These notes report only estimates from a machine-learned model of what the named methods would give, not calculations or measurements. Some random noise has been added.

Checked the estimated r2SCAN best-site segregation energy for Ga substituting for Ge where Ni3Ge meets Ge(111) (remark: an idealized interface) and got about -0.37 eV.
The estimated r2SCAN result for the segregation energy (final minus initial energy as the dopant leaves the semiconductor interior for the best interface site) of B at a site normally held by Si sitting between the Pd film and the SiGe(110) surface (remark: an idealized interface) is -0.7 eV.
Within the estimated r2SCAN approximation, the bulk-to-interface transfer energy (dopant energy at the best interface site minus that in the semiconductor) for C occupying one Si site at the interface between Sb (arsenic type) and Si(111) (remark: an idealized interface) takes the value 0.0 eV.
For a system consisting of interstitial H at the interface of Si(001) with an overlayer of a-SiO2 (remark: an idealized interface; a learned potential made the glass), the estimated r2SCAN energy of segregation (dopant at the optimal interface site minus dopant in the semiconductor) is about -0.6 eV.
In the estimated r2SCAN description of an interstitial Cu atom at an interface site in the Ti3Pt5/Si(110) stack (remark: an idealized interface), the minimum segregation energy (interface minus semiconductor interior, at the most favourable site) is about -1.3 eV.
In the estimated r2SCAN description of Fe at an interstitial site at the plane of contact between HfGe2 (C49) and Si(110) (remark: an idealized interface), the segregation energy (negative when the best interface site is more stable than a site inside the semiconductor) is -1.96 eV.
We report the estimated r2SCAN segregation energy (energy change on moving the dopant from inside the semiconductor to its most stable interface site) for the Yb3Si5/SiGe(001) heterointerface hosting the Te_Si substitutional defect (remark: an idealized interface) as -2.3 eV.
In this work, the interfacial segregation energy for B occupying one Si site placed at the AuCu3 (relaxed from COD 9013496)-on-Si(001) interface (remark: an idealized interface) at the estimated r2SCAN level is -0.7 eV.
At the estimated r2SCAN level, the segregation energy per atom (most stable interface position minus a position inside the semiconductor) for an extra Cl atom between lattice sites located at the Si(111)/PdGa (relaxed from COD 8103055) boundary (remark: an idealized interface) is about -3.2 eV.
When S substituting for Si at the interface that Si(111) forms with Cu (remark: an idealized interface) is treated with estimated r2SCAN, the interface segregation energy (lowest-energy interface site minus semiconductor bulk site) is -1.39 eV.
Estimated r2SCAN puts the interfacial segregation energy for the P_Si substitutional defect at an interface site in the NbSi2 (CrSi2 type)/SiGe(001) stack (remark: an idealized interface) at -1.64 eV.
The estimated r2SCAN value of the segregation energy per dopant atom for one Ta atom in an interstitial position at an interface site in the La3Se4 (relaxed from COD 1537932)/Ge(001) stack (remark: an idealized interface) is about -1.6 eV.
For the Te-on-Si substitution at an interface site in the a-Ca0.8Ge0.2O1.2/SiGe(001) stack (remark: an idealized interface; a learned potential made the glass), the estimated r2SCAN dopant segregation energy is -0.43 eV.
Result for the ZrZn (relaxed from COD 1540230)/Ge(110) interface with Bi at a site normally held by Ge (remark: an idealized interface), estimated r2SCAN level, dopant segregation energy (positive if the dopant prefers the semiconductor interior to every interface site): about -1.8 eV.
Using estimated r2SCAN, we find that the interfacial dopant segregation energy for an interstitial Sc atom in the interfacial region of Mg/Si(110) (remark: an idealized interface) is about -1.85 eV.
